monolayer PtTe2 on TaC(100)
functional: ML-r2SCAN+rVV10
work per unit area to rigidly separate the interface: 0.96 J/m2

ML BiOBr/Cu(100) interface
functional: ML-r2SCAN+rVV10
work per unit area to rigidly separate the interface: 0.50 J/m2

ML HfSe2/Ir(111) interface
functional: ML-r2SCAN+rVV10
work per unit area to rigidly separate the interface: 1.15 J/m2

ML GeS/Pd(111) interface
functional: ML-r2SCAN+rVV10
work per unit area to rigidly separate the interface: 2.32 J/m2

ML ZrS3/Mg(0001) interface
functional: ML-r2SCAN+rVV10
work per unit area to rigidly separate the interface: 2.63 J/m2

ML TiS3/VS2 interface
functional: ML-r2SCAN+rVV10
work per unit area to rigidly separate the interface: 0.31 J/m2

ML SnO/ZrC(100) interface
functional: ML-r2SCAN+rVV10
work per unit area to rigidly separate the interface: 0.57 J/m2

monolayer phosphorene on Td-MoTe2
functional: ML-r2SCAN+rVV10
work per unit area to rigidly separate the interface: 0.30 J/m2